compound & space group & method & result \\
\hline
Hf₃Sc₅SbO₁₆ & P-4m2, No. 115 & ML-r2SCAN meta-GGA & electronic permittivity by r2SCAN 4.55 \\
SbAsS₃ & R-3m, No. 166 & ML-HSE06, on the structure from r2SCAN+rVV10 & electronic permittivity in HSE06 14.5 \\
Ca₂MgCu₆P₆S₁₈ & C2/c, No. 15 & ML-r2SCAN and r2SCAN+rVV10 & electronic permittivity 6.21 \\
YNbF₆ & P31m, No. 157 & ML-HSE06 hybrid DFT & electronic permittivity 2.26 \\
Sr3MoO6 & C2/m & ML-r2SCAN meta-GGA & electronic permittivity 4.23 \\
Sr₄SiO₆ & Fd-3m, No. 227 & ML-HSE06 hybrid DFT & electronic permittivity 3.19 \\
Cs4Mg15Te3Se18 & P-1 & ML-HSE06 hybrid DFT & electronic permittivity 4.61 \\
BaBeGeO₄ & P31c, No. 159 & ML-r2SCAN0 & electronic permittivity 2.89 \\
ErBi₂O₄Br & P4/mmm, No. 123 & ML-r2SCAN meta-GGA & electronic permittivity 5.34 \\
GdPoCl & P4/nmm, No. 129 & ML-r2SCAN meta-GGA & electronic permittivity by r2SCAN 9.4 \\
SrCN2 & R-3m & ML-r2SCAN meta-GGA & electronic permittivity by r2SCAN 2.98 \\
Na₅YMo₄O₁₆ & I4₁/a, No. 88 & ML-HSE06 hybrid DFT & electronic permittivity 3.06 \\
Ho3MoS7 & C2221 & ML-HSE06, on the structure from r2SCAN+U & electronic permittivity 8.3 \\
PbS5 & P21/m & ML-HSE06 hybrid DFT & electronic permittivity 8.5 \\
YbH₁₂C₁₀BrO₇ & Pnnm, No. 58 & ML-HSE06 hybrid DFT & electronic permittivity 2.69 \\
Ag₂GeO₃ & P2₁2₁2₁, No. 19 & ML-HSE06, on the structure from r2SCAN & electronic permittivity in HSE06 4.41 \\
Ta3VO10 & P1 & ML-r2SCAN meta-GGA & electronic permittivity by r2SCAN 5.00 \\
Sr₁₅Ca₅Sn₄Te₂₄ & P2₁/m, No. 11 & ML-HSE06 hybrid DFT & electronic permittivity 6.92 \\
TlErTe2 & R-3m & ML-HSE06 hybrid DFT & electronic permittivity 8.6 \\
Co3(N2O4)(SeO3)2 & C2/m & ML-HSE06 hybrid DFT & electronic permittivity 3.27 \\
Ba₅La₂Sb₂O₁₃ & P-1, No. 2 & ML-r2SCAN meta-GGA & electronic permittivity 3.96 \\
BaMg₂(PO₄)₂ & R-3, No. 148 & ML-PBEsol+U & electronic permittivity 2.89 \\
FrGe₃NbO₉ & P-6c2, No. 188 & ML-r2SCAN meta-GGA & electronic permittivity 3.21 \\
BeS & F-43m, No. 216 & ML-HSE06+D3 & electronic permittivity 4.83 \\